ML-r2SCAN with HSE06 band edges predicts that PdGe on CdTe(110) (remark: this method failed a lab check) has an electron Schottky barrier of 0.30 eV.